Estimates for ideal, clean interfaces

formula	theory	remark	result
Zr(0001) on top of WO<sub>2</sub>(111) (tugarinovite type)	ML-estimated r²SCAN+rVV10	this method has passed no lab check, and failed one on pairs that react	work of interfacial separation per unit area 3.38 J/m^2
Fm-3m Cu(110) on Cmcm CaAg(111)	ML-estimated r²SCAN+rVV10	-	interface separation energy 2.22 J/m^2